Estimated by a model fitted to DFT

According to ML-estimated r²SCAN, arsenic interstitial migration in rhombohedral YOF (charge state +5) has a migration barrier of 2.4 eV. At the ML-predicted HSE level, tantalum interstitial migration in bulk 2H-WS$_{2}$ (charge state 0) shows a migration barrier of 1.62 eV. According to estimated r²SCAN, Vac$_\text{Ta}$-mediated F$_\text{Ta}$ diffusion in bcc Ta has a migration barrier of 1.1 eV. At the surrogate HSE level, titanium interstitial migration in ZnSe (charge state +2) shows a migration barrier of 1.27 eV.